# Learned estimates of DFT results for materials that may not exist

Ba7Cu7Si16GeAs24 [Pna21], interstitial arsenic by ML-r2SCAN+rVV10 with HSE06 band edges (remark: further charges may be stable) => acceptor ionization energy (0/−) 0.38 eV
NASICON-type NaHf2(AsO4)3, aluminum dopant on a hafnium site by ML-HSE06 (remark: further charges may be stable) => acceptor ionization energy (0/−) 0.91 eV
CuP10 [P-1], bismuth dopant on a phosphorus site by ML-r2SCAN+rVV10 with HSE06 band edges (remark: further charges may be stable) => acceptor ionization energy (0/−) 1.46 eV
sinoite (Si2ON2), zinc dopant on a nitrogen site by ML-r2SCAN with HSE06 band edges (remark: further charges may be stable) => acceptor ionization energy (0/−) 3.86 eV
ZnSiAsP [I212121], nitrogen dopant on an arsenic site by ML-DD-RSH-CAM (remark: further charges may be stable) => acceptor ionization energy (0/−) 1.64 eV
ZnP2 [P21/c], silicon dopant on a phosphorus site by ML-r2SCAN with HSE06 band edges (remark: further charges may be stable) => acceptor ionization energy (0/−) 0.82 eV
LaSeF [P63/mmc], zirconium dopant on a lanthanum site by ML-r2SCAN with HSE06 band edges (remark: further charges may be stable) => acceptor ionization energy (0/−) 2.64 eV
Nb3Sb2Te5 [I-43m], Sr on Te's site by ML-r2SCAN with HSE06 band edges (remark: further charges may be stable) => acceptor ionization energy (0/−) 0.51 eV